Approximate values: calculated results with some random noise added.

Here the E_bind for neutral defects (isolated defects minus complex) for B on Si's site next to O on N's site in β-Si3N4 (P63/m) (remark: the host may rearrange around O_N(0)) is given by approximate HSE as about 5.4 eV.
Q: What is the approximate HSE E_bind for neutral defects (isolated defects minus complex) for a defect pair of C substituting for N and C substituting for N in wurtzite gallium(III) nitride (P63mc, hexagonal)? A: 0.44 eV.
The approximate HSE result for the E_bind for neutral defects (isolated defects minus complex) of a defect pair of Al substituting for La and Hf substituting for La in hexagonal lanthanum(III) oxide (P-3m1, trigonal) (remark: a level of Hf_La(0) may be missing) is about 0.7 eV.
In the approximate HSE description of a defect pair of N substituting for O and a vacant Mg site in periclase (magnesia) (remark: N_O–v_Mg can rearrange into a lower defect), the E_bind for neutral defects (isolated defects minus complex) is 2.17 eV.
Approximate HSE puts the E_bind for neutral defects (isolated defects minus complex) for F on Te's site next to a vacancy of Cd in zinc-blende CdTe (F-43m) at about 1.93 eV.
When B on Ga's site next to S on N's site in wurtzite GaN (P63mc) is treated with approximate HSE, the E_bind for neutral defects (isolated defects minus complex) is about 0.92 eV.
The E_bind for neutral defects (isolated defects minus complex) that approximate HSE assigns to La on Zr's site next to a vacancy of O in HfZrO4 (Pc, an ordered alloy) is about 4.09 eV.
For the E_bind for neutral defects (isolated defects minus complex) of a vacancy of O next to a vacancy of Si in HfSiO4 (I41/amd) (remark: v_O–v_Si can rearrange into a lower defect; v_Si(0) can rearrange into a lower defect; v_Si can rearrange into a lower defect), approximate HSE yields about 5.9 eV.
For a defect pair of Sc substituting for Mg and a H interstitial in magnesia (Fm-3m, cubic), the E_bind for neutral defects (isolated defects minus complex) at the approximate HSE level of theory is about 3.44 eV.
System: a defect pair of N substituting for O and Si substituting for Ga in indium gallium zinc oxide (P2/m, monoclinic, compositionally ordered alloy); functional: approximate HSE; E_bind for neutral defects (isolated defects minus complex): 1.1 eV.
The value we adopt for the approximate HSE E_bind for neutral defects (isolated defects minus complex) of a defect pair of Li substituting for Ga and P substituting for N in wurtzite gallium(III) nitride (remark: Li_Ga–P_N can rearrange into a lower defect) is 1.60 eV.
With exchange and correlation described by approximate HSE, the E_bind for neutral defects (isolated defects minus complex) for a defect pair of Ta substituting for W and a vacant Se site in 2H-tungsten(IV) selenide is about 0.26 eV.
Approximate HSE puts the E_bind for neutral defects (isolated defects minus complex) for interstitial H next to interstitial H in θ-Al2O3 (C2/m) at about 3.56 eV.
In the approximate HSE description of a defect pair of Be substituting for Ga and a vacant N site in alpha-gallium(III) nitride, the E_bind for neutral defects (isolated defects minus complex) is 4.67 eV.
